* RbH₅P₂O₈ (C2/c, no. 15): ML-DFT-HSE06 static k value 5.36
* Ba(110)/O-terminated PtCoO₂(0001) interface: ML-r2SCAN+rVV10 (remark: this method failed a lab check) separation work 3.51 J m⁻²
* Pm-3m ScAl3(111) on F-43m TiNiSn(110): ML-r2SCAN+rVV10 (remark: this method failed a lab check) ideal work of separation (W_sep) 2.89 J m⁻²
* NiSi3 on amorphous ZrO2: ML-DFT-r2SCAN (remark: a learned potential made the glass; this method failed a lab check) WF_eff 3.88 eV